Please note that all values here are machine-learned estimates of the indicated method's results, not actual calculations or measurements. Some random noise has been added.

Question: For the defect in α-germanium made by adding interstitial Ta to a monovacancy with two Mg substituted in its first shell, what is the neutral-interstitial binding energy in ML-HSE06? Answer: 1.9 eV.
Our ML-r2SCAN estimate of the relaxed film-substrate work of separation for the TiAl (101)/CaF$_{2}$ (111) (fluorite structure) junction incorporating 1/4 ML of N (remark: not checked against measurements) is 0.8 J/m2.
Using ML-r2SCAN, we find that the segregation energy (minimum dopant energy over interface sites minus its energy within the semiconductor) for interstitial Na at the La/Si (111) interface (remark: an idealized interface) is -0.8 eV.
The segregation energy (energy change on moving the dopant from inside the semiconductor to its most stable interface site) that ML-r2SCAN assigns to substitutional Sn on the Si site at the interface of Eu on Si (001) (remark: an idealized interface) is -2.4 eV.
Going by ML-r2SCAN+rVV10, the interfacial work of separation for W (110) on HfN (110) (rock salt structure) with Cl at 10.4 atoms per nm² trapped beneath the film (remark: this method has passed no lab check, and failed one on pairs that react) should be 1.1 J/m2.
System: Sn occupying one Ge site at the buried interface of Os-covered Ge (111) (remark: an idealized interface); functional: ML-r2SCAN; dopant segregation energy (best interface site relative to the semiconductor interior, negative if the interface is preferred): 0.0 eV.
The entry for B on a host lattice site at the Si (001) face beneath a layer of Hf$_{0.6}$Mg$_{0.4}$O$_{1.6}$ (remark: an idealized interface; a learned potential made the glass) records the ML-r2SCAN interfacial segregation energy (energy at the preferred interface site, taking the semiconductor interior as zero) as -0.5 eV.
